Estimated by a model fitted to DFT

compound; method; remark; W_sep [J/m2]
NbTe2(10-1) [C2/m]/Co(111) [Fm-3m]; surrogate r2SCAN+rVV10; -; 1.48
Ta(110) on VN(001) (rock salt structure); surrogate r2SCAN+rVV10; this method has passed no lab check, and failed one on pairs that react; 3.28
SrPd2(111) [Fd-3m]/Pt3Ge(211) [I4/mcm]; surrogate r2SCAN+rVV10; -; 2.79
Ta3S2(010) [Aem2]/Cr3C2(100) [Pnma]; surrogate r2SCAN+rVV10; -; 2
Pnma MoGe2(001) on Fm-3m PbTe(111); surrogate r2SCAN+rVV10; this method failed a lab check: work of separation; 1.08
I-42d AgGaS2(110) on Pbcm CaNb2O4(010); surrogate r2SCAN+rVV10; -; 1.14
CuAl2(110) [I4/mcm]/BaNbO3(111) [Pm-3m]; surrogate r2SCAN+rVV10; -; 2.4
Ti6O(10-10) [P-31c]/Ta3AlC2(0001) [P6_3/mmc]; surrogate r2SCAN+rVV10; -; 4.41
TiSi2(010) [Fddd]/CdSe(0001)A [P6_3mc]; surrogate r2SCAN+rVV10; this method failed a lab check: work of separation; 1.09
MnF2(110) [P4_2/mnm]/CdBr2(0001) [P6_3mc] [4H polytype]; surrogate r2SCAN+rVV10; -; 0.22
VP(10-10) [P6_3/mmc]/AgCl(100) [Fm-3m]; surrogate r2SCAN+rVV10; this method failed a lab check: work of separation; 0.94
Pnma Ru2Si(010) on P-62m TaN(11-20); surrogate r2SCAN+rVV10; -; 2.99